Surrogate-model predictions

At the estimated r2SCAN+rVV10 level, Cmcm ZrSi(001) on F-43m InAs(110) (remark: this method failed a lab check: work of separation) shows a work of separation of 1.4 J/m².

At the estimated r2SCAN+rVV10 level, Fm-3m HgPo(110) on Fm-3m BaS(100) (remark: this method failed a lab check: work of separation) shows a work of separation of 0.5 J/m².

According to estimated r2SCAN+rVV10, the interface between Ti(0001) and HfGeO4(112) (remark: this method failed a lab check: a work of adhesion's change between two substrates) has a work of separation of 3.9 J/m².

At the estimated r2SCAN+rVV10 level, the interface between AgMg(110) and MoSi2(001) (remark: this method has passed no lab check, and failed one on pairs that react) shows a work of separation of 2.2 J/m².